Estimated by a model fitted to DFT

When monoclinic PrCuS2(001) on an orthorhombic Ag2BaSnS4(001) substrate is calculated with ML-r²SCAN+rVV10, the work of separation W_sep is 0.83 J/m².
When La(111) on a Ta-terminated tungsten carbide-structured TaN(10−11) substrate is calculated with ML-r²SCAN+rVV10 (remark: this method has passed no lab check, and failed one on pairs that react), the work of separation W_sep is 2.95 J/m².